Surrogate-model predictions for possibly hypothetical materials

Calculations on Ag3Cl18GeK3MgSn4 (space group P-1, triclinic) with ML-r2SCAN+rVV10 yield a cohesive energy of 3.24 eV/atom. Calculations on MoV (space group Pm-3m, cubic) with ML-DFT (r2SCAN) yield a log moment slope with log volume of 9.76. Calculations on amorphous silicon lanthanum aluminum oxynitride (Si0.53La0.41Al0.06O1.284N0.321) with ML-r2SCAN+rVV10 (remark: a learned potential made the glass) yield a mean coordination of the cations of 5.31. With ML-r2SCAN with HSE06's shift, we obtain for amorphous Si0.4Hf0.39Al0.21O1.9 (remark: a learned potential made the glass; this method failed a lab check) a refractive index at 633 nm of 1.749. With ML-DFT (r2SCAN), we obtain for Ge2LiSr7 (space group I4/m, tetragonal) an interband ε2 (0.5 eV) of 31.2. Calculations on CGaOSc (space group R-3m, rhombohedral) (at 300 K) with ML-DFT (r2SCAN) yield a lattice thermal conductivity of 12.7 W/(m K). With ML-DFT (r2SCAN), we obtain for Mn6NiPt5Ru2Ti2 (space group Immm, orthorhombic) a reflectance (550 nm) of 58.6 %. Calculations on Al12Mg16Sn (space group Cm, monoclinic) with ML-DFT (r2SCAN) yield a states at the Fermi level of 0.354 per eV per atom. Calculations on As9BiGaSr12Yb (space group P63mc, hexagonal) with ML-r2SCAN+rVV10 yield a Poisson ratio of 0.249. With ML-r2SCAN+U, we obtain for AlW2ScO8 (space group P2/c) a Poisson ratio of 0.319. Calculations on Gd4LuO12Sc3 (space group Pmm2, orthorhombic) (at 300 K) with ML-DFT (r2SCAN) yield a lattice thermal conductivity in 100 nm grains of 1.93 W/(m K). Calculations on AgAu6Ni5 (space group Immm, orthorhombic) with ML-DFT (r2SCAN) yield a volume of 14.5 Å³/atom. Calculations on Ag2CaTe2 (space group P-3m1, trigonal) with ML-r2SCAN+rVV10 yield a hole mass (in the ab plane) of 0.53 m_e. With ML-r2SCAN + spin-orbit coupling, we obtain for CsO4PZn (space group Pna21, orthorhombic) a valence spin splitting of 0.03 meV. Calculations on Ca5CuTi4 (space group P4/mmm, tetragonal) with ML-DFT (r2SCAN) yield an elastic constant (C44) of 25.9 GPa. Calculations on the fcc Co(100)/cubic Cu3NbS4(100) interface with ML-r2SCAN+rVV10 yield a shortest distance across of 2.28 Å.